Estimates, from a fitted model

Columns: ML-estimated band-gap energy [eV]; ML-estimated enthalpy of formation from the elements [eV/atom]; ML-estimated thermal conductivity [W/mK]; ML-estimated atomic volume Ω [Å³]
Sc2Co2Se2O3: 1.39, -2.09, 3.25, 14.52
Na6Ta2.32Nb1.68S25: 1.91, -0.84, 1.06, 22.7
SbH9GaC3Br3: 3.56, -0.23, 1.32, 15.85
In0.17Ga0.83N: 2.72, -0.60, 27.8, 12.07
KSrScS3: 3.17, -2.16, 2.46, 24.2
Zn0.5Mg0.5WO4: 4.03, -2.37, 2.97, 11.06
Zn5B3ClO9: 4.14, -2.16, 3.28, 12.07
BaNb2V2O11 (R-3m, no. 166): 2.15, -2.80, 2.41, 15.12
Cs2Nb2P2O11: 3.67, -2.69, 1.63, 16.22
BaGa1.88In0.12GeS6: 3.28, -1.17, 0.90, 23.6
CsHgSbS3: 2.30, -0.63, 0.452, 29.5
Sm1.5Pr0.5O3: 4.61, -3.78, 1.96, 15.35
Tl0.98InAg0.02Te2.04: 0.72, -0.40, 0.451, 32.4
SrH7C1.88Sc0.12PO8: 5.86, -1.55, 1.22, 9.89
BN0.9Sb0.1: 3.41, -1.09, 41.4, 9.52
SnZr0.6Ti0.4Se3: 0.79, -1.00, 0.79, 25.1
Rb2SeBr4I2: 1.70, -0.93, 0.483, 35.8
RbBr0.98I0.02: 6.90, -2.02, 2.35, 41.1
LiCdSc0.25B0.75O3: 4.06, -2.30, 2.28, 11.05
Ca2Sb3BrO6: 3.20, -2.11, 1.52, 18.18
Ca0.25Sr4.75Nb4O15: 4.03, -3.22, 1.51, 13.25
Na0.9K0.1EuAsS4: 1.72, -1.16, 1.13, 24.2
Sc(CuTe)3: 0.22, -0.59, 1.39, 22.4
Cs2In7GaHg3Se16: 1.73, -0.68, 0.62, 29.6